Machine-learning estimates, not calculations

Task: estimate the ML-hybrid DFT (HSE06) result for Fe on Al's site next to O on N's site in wurtzite AlN (P63mc).
Answer: pairing energy (Fe_Al⁻ + O_N⁺ ⇌ (Fe_Al-O_N)⁰, > 0 is attractive) 1.2 eV

Task: estimate the ML-hybrid DFT (HSE06) result for K_i–Co_i in beta-gallium oxide (C2/m).
Answer: pairing energy (Fermi level at the host's own trapped hole's level, > 0 is attractive) -0.66 eV

Task: estimate the ML-predicted hybrid DFT (HSE06) result for Sn_Si–B_Hf in zircon-type hafnium silicate.
Answer: pairing energy (neutral defects, > 0 is attractive) 0.98 eV

Task: estimate the estimated hybrid DFT (HSE06) result for N_C–F_Si in 4H-silicon carbide.
Answer: pairing energy (Fermi level at the valence band maximum, > 0 is attractive) -0.36 eV

Q: What does surrogate hybrid DFT (HSE06) give for Cr_i–Va_O in alpha-quartz silica (P3221)?
A: The pairing energy (neutral defects, > 0 is attractive) is 1.19 eV.

Q: What does ML-predicted hybrid DFT (HSE06) give for Li_i–Ni_C in carbon (Fd-3m)?
A: The pairing energy (Ni_C²⁻ + Li_i⁺ ⇌ (Ni_C-Li_i)⁻, > 0 is attractive) is 4.16 eV.

Task: estimate the ML-estimated hybrid DFT (HSE06) result for B on Al's site next to Hf on Al's site in θ-Al2O3 (C2/m).
Answer: pairing energy (Fermi level at the conduction band minimum, > 0 is attractive) 0.77 eV

Task: estimate the ML-estimated DFT (r2SCAN) result for interstitial ruthenium (Ru_i) diffusion in gallium phosphide (charge state +1).
Answer: migration barrier 0.87 eV

Q: What does ML-predicted hybrid DFT (HSE06) give for C_i–Ba_W in 2H-tungsten diselenide (P63/mmc) (remark: shallow levels aren't counted)?
A: The (-/0) CTL below the CBM is 0.58 eV.

Task: estimate the ML-predicted hybrid DFT (HSE06) result for P on As's site next to interstitial F in CuAu-I ordered InGaAs2 (P-4m2) (an ordered alloy) (remark: shallow levels aren't counted).
Answer: (-/+) CTL below the CBM 0.39 eV

Task: estimate the estimated DFT (r2SCAN) result for interstitial scandium (Sc_i) diffusion in fluorite-type calcium fluoride (charge state +1).
Answer: migration barrier 1.71 eV

Task: estimate the estimated DFT (r2SCAN) result for interstitial sulfur (S_i) diffusion in zircon-type ZrSiO4 (charge state 0).
Answer: migration barrier 0.49 eV

Task: estimate the ML-predicted hybrid DFT (HSE06) result for P_S–Al_Mo in molybdenite (molybdenum disulfide) (P63/mmc).
Answer: pairing energy (Al_Mo²⁻ + P_S⁻ ⇌ (Al_Mo-P_S)³⁻, > 0 is attractive) -0.81 eV

Q: What does ML-DFT (r2SCAN) give for interstitial phosphorus (P_i) diffusion in cadmium telluride (charge state +5)?
A: The migration barrier is 1.63 eV.

Task: estimate the ML-predicted hybrid DFT (HSE06) result for Y_Sn–Cu_Sn in α-tin monoxide (P4/nmm).
Answer: pairing energy (neutral defects, > 0 is attractive) 0.78 eV

Q: What does surrogate hybrid DFT (HSE06) give for K_i–N_Ge in germanium?
A: The pairing energy (Fermi level at the conduction band minimum, > 0 is attractive) is 1.01 eV.

Q: What does ML-hybrid DFT (HSE06) give for Nb_Mg–B_Mg in magnesium oxide (remark: shallow levels aren't counted)?
A: The (0/+) CTL above the VBM is 5.3 eV.

Task: estimate the estimated hybrid DFT (HSE06) result for O_i–N_O in monoclinic zirconia (P21/c).
Answer: pairing energy (N_O²⁺ + O_i⁰ ⇌ (N_O-O_i)²⁺, > 0 is attractive) 2.37 eV

Q: What does ML-estimated hybrid DFT (HSE06) give for Y_Ga–Cd_Ga in gallium nitride?
A: The pairing energy (neutral defects, > 0 is attractive) is 0.04 eV.

Q: What does surrogate hybrid DFT (HSE06) give for Hf_i–K_Hf in monoclinic hafnium oxide (P21/c)?
A: The pairing energy (neutral defects, > 0 is attractive) is 11.26 eV.

Q: What does ML-predicted hybrid DFT (HSE06) give for Ni_i–Ti_Si in silicon?
A: The pairing energy (Ti_Si⁰ + Ni_i⁰ + h⁺ ⇌ (Ti_Si-Ni_i)⁺, > 0 is attractive) is 0.33 eV.

Task: estimate the ML-estimated hybrid DFT (HSE06) result for Ni_i–Fe_La in rhombohedral lanthanum aluminate.
Answer: pairing energy (Fe_La⁻ + Ni_i⁰ ⇌ (Fe_La-Ni_i)⁻, > 0 is attractive) 1.42 eV

Q: What does ML-estimated hybrid DFT (HSE06) give for Zn_Zr–Zn_Zr in HZO (Pc) (ordered arrangement of the alloy atoms)?
A: The pairing energy (Zn_Zr⁻ + Zn_Zr⁻ ⇌ (Zn_Zr-Zn_Zr)²⁻, > 0 is attractive) is 0.81 eV.

Task: estimate the estimated hybrid DFT (HSE06) result for interstitial cobalt (Co_i) diffusion in zinc blende boron nitride (charge state +2).
Answer: migration barrier 1.97 eV